{"formula": "Zr15.5Bi14B7.4O63.1 glass", "xc": "ML-r2SCAN+rVV10", "remark": "a learned potential made the glass", "volumetric mass density [g cm⁻³]": 6.45}
{"formula": "Zn23.7In14.3La6.7O55.3 glass", "xc": "ML-r2SCAN+rVV10", "remark": "a learned potential made the glass", "volumetric mass density [g cm⁻³]": 6.21}
{"formula": "Sn18.1Al16.2Mg2.6O63.1 glass", "xc": "ML-r2SCAN+rVV10", "remark": "a learned potential made the glass", "volumetric mass density [g cm⁻³]": 5.20}
{"formula": "Ti13.8La12.7Al10.8O62.8 glass", "xc": "ML-r2SCAN+rVV10", "remark": "a learned potential made the glass", "volumetric mass density [g cm⁻³]": 4.71}
{"formula": "arsenic-antimony-tellurium-selenium glass (6 at.% As, 17 at.% Sb, 30 at.% Te and 47 at.% Se)", "xc": "ML-r2SCAN+rVV10", "remark": "a learned potential made the glass", "volumetric mass density [g cm⁻³]": 5.22}
{"formula": "Zr20.7Hf12.7O66.7 glass", "xc": "ML-r2SCAN+rVV10", "remark": "a learned potential made the glass", "volumetric mass density [g cm⁻³]": 7.04}
{"formula": "indium-arsenic-tellurium glass (14 at.% In, 20 at.% As and 66 at.% Te)", "xc": "ML-r2SCAN+rVV10", "remark": "a learned potential made the glass", "volumetric mass density [g cm⁻³]": 5.62}
{"formula": "amorphous Ga64B18Al9Mg9 oxide", "xc": "ML-r2SCAN+rVV10", "remark": "a learned potential made the glass", "volumetric mass density [g cm⁻³]": 4.36}
{"formula": "glassy cobalt-zirconium-phosphorus (55 at.% Co, 32 at.% Zr and 13 at.% P)", "xc": "ML-r²SCAN", "remark": "a learned potential made the glass", "volumetric mass density [g cm⁻³]": 7.57}
{"formula": "glassy cobalt-zirconium-silicon-boron (48 at.% Co, 28 at.% Zr, 9 at.% Si and 15 at.% B)", "xc": "ML-r²SCAN", "remark": "a learned potential made the glass", "volumetric mass density [g cm⁻³]": 7.32}
{"formula": "glassy cobalt-scandium-carbon (57 at.% Co, 21 at.% Sc and 22 at.% C)", "xc": "ML-r²SCAN", "remark": "a learned potential made the glass", "volumetric mass density [g cm⁻³]": 6.49}
{"formula": "germanium-silicon-arsenic-antimony glass (31 at.% Ge, 26 at.% Si, 20 at.% As and 23 at.% Sb)", "xc": "ML-r2SCAN+rVV10", "remark": "a learned potential made the glass", "volumetric mass density [g cm⁻³]": 4.94}
{"formula": "amorphous Lu53Ge47 oxide", "xc": "ML-r2SCAN+rVV10", "remark": "a learned potential made the glass", "volumetric mass density [g cm⁻³]": 7.00}
{"formula": "amorphous Fe65Co16P19", "xc": "ML-r²SCAN", "remark": "a learned potential made the glass", "volumetric mass density [g cm⁻³]": 7.34}
{"formula": "amorphous Zr50Y26Mg17B7 oxynitride with 18% N", "xc": "ML-r2SCAN+rVV10", "remark": "a learned potential made the glass", "volumetric mass density [g cm⁻³]": 4.94}
{"formula": "Bi17.1Zr9.9Ga8.4Al2.7O62 glass", "xc": "ML-r2SCAN+rVV10", "remark": "a learned potential made the glass", "volumetric mass density [g cm⁻³]": 6.86}
{"formula": "Ge22.3Ti7Si4O66.7 glass", "xc": "ML-r2SCAN+rVV10", "remark": "a learned potential made the glass", "volumetric mass density [g cm⁻³]": 3.44}
{"formula": "Si19.7W11.6O57.7N11 glass", "xc": "ML-r2SCAN+rVV10", "remark": "a learned potential made the glass", "volumetric mass density [g cm⁻³]": 4.20}
{"formula": "Ta16.2Si11.5Al3.4O68.8 glass", "xc": "ML-r2SCAN+rVV10", "remark": "a learned potential made the glass", "volumetric mass density [g cm⁻³]": 5.15}
{"formula": "glassy nickel-zirconium-hafnium (51 at.% Ni, 42 at.% Zr and 7 at.% Hf)", "xc": "ML-r²SCAN", "remark": "a learned potential made the glass", "volumetric mass density [g cm⁻³]": 8.22}
{"formula": "amorphous Zr37Ti25Co22Si16 oxide", "xc": "ML-r2SCAN+rVV10", "remark": "a learned potential made the glass", "volumetric mass density [g cm⁻³]": 4.54}
{"formula": "Si22.1Ge7.8B4.1O66 glass", "xc": "ML-r2SCAN+rVV10", "remark": "a learned potential made the glass", "volumetric mass density [g cm⁻³]": 2.53}
{"formula": "glassy cobalt-tungsten-boron (58 at.% Co, 5 at.% W and 37 at.% B)", "xc": "ML-r²SCAN", "remark": "a learned potential made the glass", "volumetric mass density [g cm⁻³]": 8.80}
{"formula": "germanium-silicon-arsenic glass (39 at.% Ge, 44 at.% Si and 17 at.% As)", "xc": "ML-r2SCAN+rVV10", "remark": "a learned potential made the glass", "volumetric mass density [g cm⁻³]": 4.37}